Calculated results with some random noise added

A H_i interstitial in alpha-quartz GeO2 was studied in approximate HSE06 (remark: the host may rearrange around H_i(-1)), where its ε(+1/-1) measured down from the conduction band edge equals 0.4 eV.
Within approximate HSE06, an interstitial H atom immediately neighbouring Ba substituting for Hf in monoclinic HfO2 (space group P21/c) is found to have a pair binding energy (Ba_Hf(-2) + H_i(-1) → Ba_Hf–H_i(-3)) of 0.28 eV.
Within approximate HSE06, W in interstitial configuration carrying total charge +2 in HfSiO4 (space group I41/amd) (zircon-type, unpaired electrons: 2) is found to have a migration energy (along [0 0 1]) of 1.35 eV.
Within approximate HSE06, Ga on the Zn site paired with Sn on the Zn site in zincite (ZnO) is found to have a binding energy (positive if they attract) (between neutral defects) of -0.22 eV.
The Ge_Si-O_i complex in diamond cubic Si was studied in approximate HSE06, where its fixed-charge binding energy for Ge_Si(0) + O_i(0) → Ge_Si–O_i(0) equals 0.04 eV.
Within approximate r2SCAN, Mo_Ni bound to a nearest-neighbour Ni vacancy in orthorhombic NiSi is found to have an energy barrier for diffusion (excluding formation) (along [0 1 0]) of 3.01 eV.
One C atom in place of a host Si atom and substitutional Mg on the Si site on neighbouring sites in 4H-SiC was studied in approximate HSE06, where its binding energy of the complex formed via C_Si(0) + Mg_Si(0) → C_Si–Mg_Si(0) equals 0.19 eV.
Within approximate HSE06, F on the O sublattice directly beside W substituting for Hf in HfZrO4 (space group Pc) (an ordered alloy) is found to have an energy lowering upon pairing, F_O(+1) + W_Hf(-2) → F_O–W_Hf(-1) of 0.92 eV.